Properties predicted by machine learning for possibly hypothetical materials (not simulated directly):

ML-r2SCAN+rVV10 run on amorphous Ta58Ni42 oxide (remark: a learned potential made the glass) finished: formation energy = -2.67 eV/atom
ML-r2SCAN+rVV10 run on amorphous Si54Ba31Sn15 oxide (remark: a learned potential made the glass) finished: formation energy = -2.90 eV/atom
ML-r2SCAN+rVV10 run on non-crystalline 82.9SiO₂·13.5TiO₂·3.6Na₂O (remark: a learned potential made the glass) finished: formation energy = -2.99 eV/atom
ML-r2SCAN+rVV10 run on melt-quenched amorphous titanium sodium oxynitride (Na/(Ti+Na) = 0.23, N/(N+O) = 0.5) (remark: a learned potential made the glass) finished: formation energy = -2.25 eV/atom
ML-r2SCAN+rVV10 run on melt-quenched amorphous Hf0.46Al0.33Ti0.21O1.83 (remark: a learned potential made the glass) finished: formation energy = -3.49 eV/atom
ML-r2SCAN+rVV10 run on melt-quenched amorphous Ge0.41S0.26As0.2Se0.13 (remark: a learned potential made the glass) finished: formation energy = -0.08 eV/atom
ML-r2SCAN+rVV10 run on amorphous Ga44Nb7S49 (remark: a learned potential made the glass) finished: formation energy = -0.63 eV/atom
ML-r2SCAN+rVV10 run on melt-quenched amorphous As0.36Te0.36Sb0.19Ti0.09 (remark: a learned potential made the glass) finished: formation energy = -0.05 eV/atom
ML-r2SCAN run on a-Cr0.49Co0.36B0.15 (remark: a learned potential made the glass) finished: formation energy = 0.24 eV/atom
ML-r2SCAN+rVV10 run on amorphous As33Sb12Ge5Se50 (remark: a learned potential made the glass) finished: formation energy = -0.07 eV/atom
ML-r2SCAN+rVV10 run on melt-quenched amorphous Fe0.62H0.21O0.17 (density 2.207 g/cm³) (remark: a learned potential made the glass) finished: formation energy = -0.20 eV/atom
ML-r2SCAN+rVV10 run on amorphous Y64Si25N11 at 2.732 g/cm³ (remark: a learned potential made the glass) finished: formation energy = -0.57 eV/atom
ML-r2SCAN+rVV10 run on amorphous Ge48Sb34Se18 (remark: a learned potential made the glass) finished: formation energy = 0.07 eV/atom
ML-r2SCAN+rVV10 run on melt-quenched amorphous Lu0.6Ge0.4O1.7 (remark: a learned potential made the glass) finished: formation energy = -2.91 eV/atom
ML-r2SCAN+rVV10 run on amorphous Si44As9S22Te25 (remark: a learned potential made the glass) finished: formation energy = -0.13 eV/atom
ML-r2SCAN+rVV10 run on melt-quenched amorphous S0.6Ge0.25Se0.15 (remark: a learned potential made the glass) finished: formation energy = -0.17 eV/atom
ML-r2SCAN+rVV10 run on melt-quenched amorphous Te0.56Co0.23S0.21 (remark: a learned potential made the glass) finished: formation energy = -0.09 eV/atom
ML-r2SCAN+rVV10 run on melt-quenched amorphous Ge0.57Sn0.43O2 (remark: a learned potential made the glass) finished: formation energy = -1.67 eV/atom
ML-r2SCAN+rVV10 run on melt-quenched amorphous Sn0.39Se0.31Te0.3 (remark: a learned potential made the glass) finished: formation energy = -0.18 eV/atom
ML-r2SCAN+rVV10 run on melt-quenched amorphous Mg0.45Al0.26Hf0.18Nb0.11O1.48 (remark: a learned potential made the glass) finished: formation energy = -3.19 eV/atom
ML-r2SCAN+rVV10 run on amorphous Si66Bi34 oxynitride with 43% N (remark: a learned potential made the glass) finished: formation energy = -1.72 eV/atom
ML-r2SCAN+rVV10 run on melt-quenched amorphous Al0.66Hf0.27Zr0.07O1.67 (remark: a learned potential made the glass) finished: formation energy = -3.41 eV/atom
ML-r2SCAN+rVV10 run on amorphous Hf44La29Nb27 oxynitride with 66% N (remark: a learned potential made the glass) finished: formation energy = -2.25 eV/atom
ML-r2SCAN+rVV10 run on amorphous Hf68Ba24Zr5Si3 oxide (remark: a learned potential made the glass) finished: formation energy = -3.63 eV/atom
ML-r2SCAN run on a-Mo0.62Ta0.15W0.13B0.1 (remark: a learned potential made the glass) finished: formation energy = 0.20 eV/atom
ML-r2SCAN+rVV10 run on melt-quenched amorphous Ti0.75Hf0.18Mg0.07O1.93 (remark: a learned potential made the glass) finished: formation energy = -3.38 eV/atom
ML-r2SCAN run on a-W0.51Cu0.33Fe0.16 (remark: a learned potential made the glass) finished: formation energy = 0.41 eV/atom
ML-r2SCAN+rVV10 run on non-crystalline 83.9ZrO₂·12.4SrO·3.6Ta₂O₅ (remark: a learned potential made the glass) finished: formation energy = -3.60 eV/atom
ML-r2SCAN+rVV10 run on melt-quenched amorphous Te0.86Se0.08Si0.06 (remark: a learned potential made the glass) finished: formation energy = 0.09 eV/atom
ML-r2SCAN run on a-Fe0.78Co0.14Ta0.08 (remark: a learned potential made the glass) finished: formation energy = 0.11 eV/atom
ML-r2SCAN+rVV10 run on melt-quenched amorphous B0.49Si0.31P0.2O1.86 (remark: a learned potential made the glass) finished: formation energy = -2.59 eV/atom
ML-r2SCAN+rVV10 run on non-crystalline 52.9HfO₂·41.3MgO·5.8Y₂O₃ (remark: a learned potential made the glass) finished: formation energy = -3.50 eV/atom